compound; symmetry; case; functional; remark; result
amorphous P58Y42 oxide; -; -; ML-r2SCAN+rVV10; a learned potential made the glass; formation energy -3.1 eV/atom
hexagonal MoSe₂ (0001)/monoclinic MgWO₄ (010) interface, lattice match 2; -; -; ML-r2SCAN+rVV10; this method failed a lab check; work of separation 0.4 J/m²
Ag₂GaBS₄; I4̄; V_Ag defect; ML-r2SCAN with HSE06 band edges; further charges may be stable; transition level above valence band (0/-1) 0.1 eV
amorphous Si63Y21Ti16 oxide; -; -; ML-r2SCAN meta-GGA; a learned potential made the glass; formation energy -3.1 eV/atom
K₃La₂LuS₆; P6₃mc; -; ML-HSE06 hybrid DFT; -; predicted band gap 3.4 eV
interface between Zr₂Rh and Ge (110); -; -; ML-r2SCAN with HSE06 band edges; this method failed a lab check; electron barrier 0.5 eV
Cu₄MnSi₂Se₇; C2; -; ML-r2SCAN and PBEsol+U; -; static dielectric constant 11
InP₀.₉₃₇₅As₀.₀₆₂₅/Al₀.₈₁₂₅Ga₀.₁₈₇₅Sb heterostructure grown on InP(110); -; -; ML-HSE06+SOC; this method failed a lab check; electron barrier from the first layer into the second 0.5 eV
CaMg3(CO3)4; P-1; -; ML-r2SCAN meta-GGA; -; electron effective mass 2.2 electron masses
Cu3(PO4)2; R3; -; ML-r2SCAN+U; -; shear modulus 47 GPa
AlVO₃; Cmcm; -; ML-PBEsol+U; -; electronic permittivity 4.7
amorphous Ta₀.₇Zr₀.₃O₂.₃₅/GaN stack; -; -; ML-r2SCAN with hybrid band edges; "a learned potential made the glass; this method failed a lab check"; electron barrier 1.3 eV
Nb₄MgC₃; P6₃/mmc; (0001) surface; an ML model of the study of adsorption in HSE06+D4 (starting from r2SCAN's structures); -; adsorption energy of O by HSE06+D4 -2.6 eV
amorphous Al56Ta37As7 oxide; -; -; an ML model of a learned potential; -; density 5.0 g/cm³
Ca₂CoSi₃B₄; P4̄m2; neutral V_Co defect, Co-rich; ML-r2SCAN meta-GGA; -; formation energy 1.9 eV
ThGa₂; P6/mmm; -; ML-DFT-LDA; -; shear modulus 71 GPa